Output of a DFT surrogate for possibly hypothetical materials:

## AlF3(01-12) (R-3c) covered by YSi(111) (Cmcm)
ML-r2SCAN+rVV10 with HSE06 band edges results
remark: this method failed a lab check
ΦBn: 2.24 eV

## BaSrTi2O6(110) (I4mm) [perovskite (100)] covered by CuAl2(110) (I4/mcm)
ML-r2SCAN+rVV10 with HSE06 band edges results
remark: this method failed a lab check
ΦBn: 0.12 eV

## LiNbO3(11-20) (R3c) covered by Pd3B(010) (Pnma)
ML-r2SCAN+rVV10 with HSE06 band edges results
remark: this method failed a lab check
ΦBn: 0.94 eV

## LaLuO3(001) (Pnma) covered by PdSb2(100) (Pa-3), lattice match 4
ML-r2SCAN+rVV10 with HSE06 band edges results
remark: this method failed a lab check
ΦBn: 3.66 eV

## AlGa3N4(010) (Cm) [wurtzite (11-20)] covered by MgCu2(100) (Fd-3m)
ML-r2SCAN+rVV10 with HSE06 band edges results
remark: this method failed a lab check
ΦBn: 1.65 eV

## AlN(11-20) (P63mc) covered by LaCd(111) (Pm-3m), lattice match 3
ML-r2SCAN+rVV10 with HSE06 band edges results
remark: this method failed a lab check
ΦBn: 2.66 eV

## GaP(110) (F-43m) covered by Pd3S(001) (Cmcm)
ML-r2SCAN+rVV10 with HSE06 band edges results
remark: this method failed a lab check
ΦBn: 1.37 eV

## MoS2(0001) (R3m) covered by Nb3Au(111) (Pm-3n)
ML-r2SCAN+rVV10 with HSE06 band edges results
remark: this method failed a lab check
ΦBn: 0.62 eV

## C(100) (Fd-3m) covered by FePd(101) (P4/mmm)
ML-r2SCAN+rVV10 with HSE06 band edges results
remark: this method failed a lab check
ΦBn: 4.36 eV

## CaPtO3(010) (Cmcm) covered by TaB2(10-11) (P6/mmm)
ML-r2SCAN+rVV10 with HSE06 band edges results
remark: this method failed a lab check
ΦBn: 1.18 eV

## CaO(100) (Fm-3m) covered by Pt2Si3(0001) (P63/mmc)
ML-r2SCAN+rVV10 with HSE06 band edges results
remark: this method failed a lab check
ΦBn: 1.50 eV

## Pm-3m HoHg(111) on F-43m AlP(111)A
ML-r2SCAN+rVV10 with HSE06 band edges results
remark: this method failed a lab check; 4f levels left out
ΦBn: 0.45 eV

## Al2O3(100) (C2/m) covered by Pd3Sn(100) (Pm-3m)
ML-r2SCAN+rVV10 with HSE06 band edges results
remark: this method failed a lab check
ΦBn: 2.72 eV

## AgCuS(010) (Cmcm) covered by TiC(100) (Fm-3m)
ML-r2SCAN+rVV10 with HSE06 band edges results
remark: this method failed a lab check
ΦBn: 0.49 eV

## Na2S(111) (Fm-3m) covered by Ta2GaC(0001) (P63/mmc)
ML-r2SCAN+rVV10 with HSE06 band edges results
remark: this method failed a lab check
ΦBn: 0.25 eV

## AlAsO4(10-12) (P3121) covered by PrMg2(110) (Fd-3m), lattice match 2
ML-r2SCAN+rVV10 with HSE06 band edges results
remark: this method failed a lab check; 4f levels left out
ΦBn: 0.54 eV